Calculated results with some random noise added

At the approximate r2SCAN level, Be_int in charge state +2 in Ga2O3 (β-phase) shows a hopping barrier for long-range diffusion (along [0 1 0]) of 0.78 eV.
According to approximate HSE06, Pt_int in charge state 0 in BN (F-43m) (zinc-blende) has an energy barrier for diffusion (excluding formation) (in all three dimensions) of 4.1 eV.
At the approximate HSE06 level, Ga on Zn's site next to Zn on Ga's site in InGaZnO4 (P2/m) (an ordered alloy) shows a ε(+1/0) above the valence band maximum of 0.29 eV.
According to approximate HSE06, a complex of a C_O substitution and a vacant O site in sapphire (Al2O3) (remark: C_O–v_O(+4) may not be converged) has a ε(+4/+2) referenced to the valence band edge of 1.84 eV.